Note that the room-temperature ML-estimated optical dielectric constant of HgGaPO is 10.2.